Estimates from a network trained on simulations for known or invented materials (not simulated directly).

compound	symmetry	functional	average linear CTE at 300 K (r2SCAN) [×10⁻⁶ K⁻¹]
TiAu4C4	P4/mbm	ML-r2SCAN, quasi-harmonic to first order	9
CoPd15Pt9	I4/mmm	ML-r2SCAN, quasi-harmonic to first order	11